Machine-learning estimates, not calculations

Formula  Functional  Remark  Interfacial work of separation [J m-2]
half-Heusler HoNiSb(110) on hexagonal InN(11-20)  ML-r2SCAN+rVV10  -  1.87
orthorhombic PtGe2(101) on β-Co(111)  ML-r2SCAN+rVV10  -  2.93
monoclinic Hf2Te(100) on tetragonal Sr3Ti2O7(001)  ML-r2SCAN+rVV10  this method failed a lab check: work of separation  1.12
body-centered cubic K(110) on α-W(110)  ML-r2SCAN+rVV10  -  1.16
R-3m NaYS2(10-14) on P4/nmm SrTiN2(001)  ML-r2SCAN+rVV10  -  1.31
orthorhombic CrB(021) on hexagonal MoSe2(0001)  ML-r2SCAN+rVV10  this method failed a lab check: work of separation  1.74
CrSi2-type NbGe2(10-11) on cubic BN(100)  ML-r2SCAN+rVV10  this method failed a lab check: work of separation  2.51
orthorhombic BaBr2(100) on rhombohedral Bi2Se3(0001)  ML-r2SCAN+rVV10  -  0.2
t-HfO2(100) on rhombohedral Cs2O(0001)  ML-r2SCAN+rVV10  -  0.39
CsCl-type HoRh(100) on tetragonal ZnF2(100)  ML-r2SCAN+rVV10  this method failed a lab check: work of separation  2.29
body-centered cubic Nb(110) on cubic YPt3(110)  ML-r2SCAN+rVV10  -  5.11
orthorhombic SrHfO3(010) on rhombohedral NaInSe2(10-14)  ML-r2SCAN+rVV10  -  1.07
tetragonal SnO2(101) on rhombohedral LiNbO3(11-20)  ML-r2SCAN+rVV10  -  2.89
cubic TiC(100) on tetragonal BaS3(001)  ML-r2SCAN+rVV10  this method failed a lab check: work of separation  1.06
P-3m1 SnS2(0001) on F-43m YNiSb(110)  ML-r2SCAN+rVV10  -  1.25
R3m NiS(11-20) on F-43m CdS(100)  ML-r2SCAN+rVV10  this method failed a lab check: work of separation  0.49
I-42d ZnSnP2(110) on Pnma Sb2Se3(100)  ML-r2SCAN+rVV10  -  0.39
cubic TaIr3(111) on hexagonal YCu5(10-10)  ML-r2SCAN+rVV10  -  3.93
cubic CdSe(100) on cubic CaS(100)  ML-r2SCAN+rVV10  -  0.46
P63/mmc Cd(0001) on Fm-3m Ni(100)  ML-r2SCAN+rVV10  -  2.79
orthorhombic TiSi(001) on hexagonal NbB2(0001)  ML-r2SCAN+rVV10  -  4.22
hexagonal TiSe(10-10) on orthorhombic BaAu2P4(001)  ML-r2SCAN+rVV10  this method failed a lab check: work of separation  1.47
tetragonal TaO2(110) on antifluorite Rh2P(111)  ML-r2SCAN+rVV10  -  1.64
monoclinic Ta2O5(100) on palmierite-type Ba3P2O8(0001)  ML-r2SCAN+rVV10  -  0.62
cubic SrMg(100) on hexagonal LiPd(0001)  ML-r2SCAN+rVV10  -  2.56
cubic PtAl(100) on polar orthorhombic ZrO2(110)  ML-r2SCAN+rVV10  this method failed a lab check: work of separation  1.71
CoAl(110) bonded to ZrO2-terminated BaZrO3(001)  ML-r2SCAN+rVV10  this method failed a lab check: a work of adhesion's change between two substrates  1.25
trirutile ZnSb2O6(100) on tetragonal PrOCl(001)  ML-r2SCAN+rVV10  -  0.64
hexagonal TaB2(10-11) on CdI2-type PdTe2(0001)  ML-r2SCAN+rVV10  -  1.1
orthorhombic SrSi6N8(100) on trigonal Li2ZrF6(10-10)  ML-r2SCAN+rVV10  -  1.6
hexagonal Nb5N6(10-10) on fcc Cu(110)  ML-r2SCAN+rVV10  -  3.02
monoclinic Pt3Si(11-1) on hexagonal ZrB2(10-11)  ML-r2SCAN+rVV10  -  3.7